Surrogate-model predictions

Task: estimate the surrogate HSE06 result for the La-C pair (LaGa–CO) in beta-Ga₂O₃ (remark: shallow levels aren't counted).
Answer: E(4+/3+) - E_VBM 2.05 eV